Properties predicted by machine learning for real and hypothetical materials (not simulated directly)

Crystal, Symmetry, Theory, Electron mass (in the ab plane) [m_e]
Sr3IO6, R-3, ML-r²SCAN, 1.35
Rb2AuF5, I4mm, ML-r²SCAN+rVV10, 5.2
Ga2CO, I-42d, ML-r²SCAN, 0.177
KLiS, P4/nmm, ML-r²SCAN+rVV10, 0.38
Ba5Gd8Hg4O21, I4/m, ML-r²SCAN, 1.19
BaMo(PO4)2, P-3, ML-r²SCAN+U, 8.2
Ba2Pd3O8, R-3m, ML-r²SCAN, 2.62
Rb2ZrMgBi2, P-4m2, ML-r²SCAN+rVV10, 0.76
TlIn2ScO6, R3, ML-r²SCAN, 0.31
C6H12AsN3O, R3m, ML-r²SCAN+rVV10, 1.65
ZnCoS2, P-4m2, ML-r²SCAN+rVV10, 2.61
KLiIn2IBr2Cl, P4mm, ML-r²SCAN+rVV10, 0.32
Sc5AgTe8, I-4, ML-r²SCAN+rVV10, 1.19
Rb2PtO2, I4/mmm, ML-r²SCAN, 20.6
La5AgS8, I-4, ML-r²SCAN+rVV10, 0.99
Na3Fe2Cl9, P63/mmc, ML-r²SCAN+U+rVV10, 12.5
RbNpS2, R-3m, ML-r²SCAN+rVV10, 0.40
Na8RhO6, R-3, ML-r²SCAN, 14.0
LaHAt2, R3m, ML-r²SCAN+rVV10, 1.19
Cs2KAuCl6, I4/mmm, ML-r²SCAN+rVV10, 2.46
Ba2SrO2(O2), P4/nmm, ML-r²SCAN, 0.62
Tl2NpTa3O12, R-3m, ML-r²SCAN, 4.4
Ag2MgPuSe4, I-42m, ML-r²SCAN+rVV10, 7.9
Cd2(HBr)2(SbBr6)(HBr2)2Br, P4322, ML-r²SCAN, 0.88
CeCdAsO, P4/nmm, ML-r²SCAN, 1.16
Ra2SrCu2HgO6, P4/mmm, ML-r²SCAN, 0.55
K2Mg2BiSb, P4mm, ML-r²SCAN+rVV10, 0.153
Cs3La9Nb6S21N2O14, P4/mmm, ML-r²SCAN, 1.82
SrHgBiI, R-3m, ML-r²SCAN+rVV10, 0.085
AgBrCl2, R-3m, ML-r²SCAN+rVV10, 1.02
BiAsTeSe2, R3m, ML-r²SCAN+rVV10, 0.113
KIrO2, R-3m, ML-r²SCAN, 1.06